| Compound | Symmetry | Case | Method | Remark | Result |
|---|---|---|---|---|---|
| La4PtS7 | C2/m | (10-1) surface | ML-r2SCAN+rVV10 | - | ionization potential 5.2 eV |
| Ca9Mg(PO4)6(O2) | P1 | - | ML-r2SCAN+rVV10 | - | shear modulus μ 43 GPa |
| Ba3RaHf2Pt2O12 | Fm-3m | - | ML-GW (G0W0@r2SCAN) | - | estimated E_g 3.8 eV |
| Ibam Ti6Ge5(010) on Pnma Sb2Se3(100) | - | - | ML-r2SCAN+rVV10 with HSE06 band edges | this method failed a lab check | n-type barrier height 0.5 eV |